The numbers that follow are not calculations or measurements: all are machine-learned estimates of what the specified method would give. Some random noise has been added.

For a N substitutional on O complexed with a Cl substitutional on O in bromellite (BeO), the Eb for neutral pair from neutral constituents (positive means attraction) expected from surrogate hybrid DFT (HSE06) is 6.06 eV.
With surrogate hybrid DFT (HSE06), the binding energy Eb (energy cost of separating the pair) for neutral defects for Sr on Ge's site next to interstitial Pt in zinc-blende SiGe (F-43m, an ordered alloy) is 3.0 eV.
Next is an interstitial scandium atom at the junction of a-Ho2Si2O7 and Si(100) (remark: an idealized interface; a learned potential made the glass), where surrogate DFT (r2SCAN) puts the energy of segregation (dopant at the optimal interface site minus dopant in the semiconductor) at -6.41 eV.
Surrogate hybrid DFT (HSE06) puts the incremental binding energy (separate cluster and interstitial minus the combined complex, all neutral) for the Zn_i defect trapped by a vacancy with four Be on neighbouring lattice sites in diamond-cubic Ge (Fd-3m, No. 227) at 2.99 eV.
The surrogate hybrid DFT (HSE06) value of the binding energy (positive if they attract) (between neutral defects) for F at the Ge position adjacent to S in an interstitial position (F_{Ge}–S_{i}) in zinc-blende GeSi (ordered mixed crystal) is 3.3 eV.
For reference, the surrogate hybrid DFT (HSE06) binding energy (neutral defects, energy released on pairing) for rhenium at the germanium position next to copper in an interstitial position (Re_Ge–Cu_i) in zincblende SiGe (ordered mixed crystal) is 1.6 eV.
This section concerns the Ag(111)/Pd2Si(11-21) interface after the addition of 1/2 ML of zirconium (remark: not checked against measurements), whose relaxed interfacial work of separation in surrogate DFT (r2SCAN) is 2.4 J/m2.
The surrogate hybrid DFT (HSE06) result for the sequential binding energy (energy with which the preformed neutral cluster holds one further neutral interstitial) of a single InV defect in diamond cubic elemental silicon after capturing the Sc_i defect is 2.41 eV.
The surrogate DFT (r2SCAN) result for the work of separation (relaxed separated slabs minus the joined interface, per unit area, with the impurity on its preferred side) of Sn(100) on B-terminated ZrB2(0001) with 3.5e14 chlorine atoms per square centimetre between them (remark: not checked against measurements) is 0.85 J/m2.
In the case of the Hf–Br complex (Hf_W–Br_S) in 2H-WS2 (P63/mmc), the binding energy (positive if they attract) (between neutral defects) from surrogate hybrid DFT (HSE06) is about 1.36 eV.
The surrogate DFT (r2SCAN) result for the best-site segregation energy of a single palladium interstitial at an interface site in the NiSi/Ge(100) stack (remark: an idealized interface) is -1.70 eV.
The impurity-modified work of separation that surrogate DFT (r2SCAN) assigns to a film of CuAu(101) on Ni2Si(210) with nitrogen impurities at 2.4e14 cm⁻² at the interface (remark: not checked against measurements) is 1.9 J/m2.
Here the binding energy (positive if they attract) (between neutral defects) for S on Ge's site next to interstitial Co in diamond-cubic Ge (Fd-3m) is given by surrogate hybrid DFT (HSE06) as 1.48 eV.
The interfacial work of separation (both surfaces relaxed, impurity retained by the one that binds it more strongly) that surrogate r2SCAN+rVV10 assigns to RuAl(110) bonded to YF3(111) with hydrogen at a coverage of 0.22 ML in between (remark: this method failed a lab check: a work of adhesion's change between two substrates) is 0.59 J/m2.
For the binding energy (positive if they attract) (between neutral defects) of a substitutional Sb impurity paired with a substitutional F impurity in Ge, surrogate hybrid DFT (HSE06) yields 1.2 eV.
Method: surrogate r2SCAN+rVV10; property: relaxed work of separation (cost per unit area of detaching the film, with the impurity on the more favourable face); structure: a layer of Ru(0001) on a substrate of Sr-terminated SrSnO3(010) with an amount of manganese equivalent to 0.13 ML sandwiched between them (remark: this method failed a lab check: a work of adhesion's change between two substrates); value: 1.8 J/m2.
This section concerns the interface between Au(001) and Ni2B(112) containing 1/2 ML of hydrogen (remark: not checked against measurements), whose work of separation after relaxation in surrogate DFT (r2SCAN) is about 1.66 J/m2.
The table lists the surrogate hybrid DFT (HSE06) binding energy (positive means attraction) for neutral pair from neutral constituents for substitutional Bi on the Si site complexed with substitutional H on the Ge site in zinc-blende SiGe (ordered alloy structure) as 2.3 eV.
